Estimates, from a fitted model

compound | ML-estimated melting temperature [K]
FeSiMo 2003
NdMn4Al8 1535
Nb6Fe7Ge3Pd3 1673
Co2Te3 1148
thallium(III) bromide 427
LiCu12 1254
Na7Zr6F31 909
Al2Dy4O9 2368
PdNCl5 342
NbSr2H3S6 1048
CoEuGeS4 1277
InCrMg3F12 1302
Pd19Ge12 1259
Ti3Si2 2410
ZnTl3I3Br2 619
SrV2PtO8 1400
Zn41Mg59 810
rhombohedral scandium iodide (space group #148) 1020
antimony pentafluoride 374
K7P4 952
Si3Ni5 1448
orthorhombic ClBr (space group #36) 215
Ni8Al9Nd26 986
SrCeY2O6 2264